# Neural-network predictions for materials that may not exist

We ran ML-r²SCAN on the amorphous ZrO2–crystalline HfWC2 interface (remark: a learned potential made the glass; this method failed a lab check) and found that its effective work function is 3.90 eV.
We ran ML-r²SCAN on the amorphous SiO2–Nb3Ir interface (remark: a learned potential made the glass; this method failed a lab check) and found that its effective work function is 3.98 eV.
We ran ML-r²SCAN on the amorphous Al2O3–PtRh interface, with 4.5 O/nm² at the interface (remark: a learned potential made the glass; this method failed a lab check) and found that its effective work function is 6.07 eV.
We ran ML-r²SCAN on HfSr on amorphous HfO2 (remark: a learned potential made the glass; this method failed a lab check) and found that its effective work function is 3.26 eV.
When the amorphous HfSiO4–crystalline NiZr interface is calculated with ML-r²SCAN (remark: a learned potential made the glass; this method failed a lab check), the effective work function is 3.95 eV.
When the amorphous ZrO2–Ag3Hf interface is calculated with ML-r²SCAN (remark: a learned potential made the glass; this method failed a lab check), the effective work function is 3.82 eV.
We ran ML-r²SCAN on largely disordered RuZr on amorphous HfO2 (remark: a learned potential made the glass; this method failed a lab check) and found that its effective work function is 3.72 eV.
When the amorphous ZrO2–crystalline IrMg interface, with 7 O/nm² at the interface is calculated with ML-r²SCAN (remark: a learned potential made the glass; this method failed a lab check), the effective work function is 4.26 eV.